BaSr2O2Br2 (space group #12) was studied in ML-DFT-r2SCAN, where its E_f equals -2.75 eV/atom.